1. C24H28Cl4O14 (P1): ML-r2SCAN+rVV10 m*_DOS (electrons) 8.8 m_0
2. monoclinic C14H14MnN2Zn5S2 (C2/c): ML-r2SCAN+rVV10 m*_DOS (electrons) 3.1 m_0
3. monoclinic Rb3La2YS6 (C2/m): ML-r2SCAN+rVV10 m*_DOS (electrons) 1.33 m_0
4. CuAl4O7 (C2/c): ML-r2SCAN meta-GGA m*_DOS (electrons) 14.7 m_0
5. C2H9N4O4TaS (P-1): ML-r2SCAN+rVV10 m*_DOS (electrons) 7.3 m_0
6. monoclinic Tl2HfI2F4 (C2/m): ML-r2SCAN+rVV10 m*_DOS (electrons) 1.62 m_0
7. orthorhombic Se4Sr3P4 (Immm): ML-r2SCAN meta-GGA m*_DOS (electrons) 1.27 m_0
8. FrAlVF6 (Imma): ML-r2SCAN+U m*_DOS (electrons) 0.45 m_0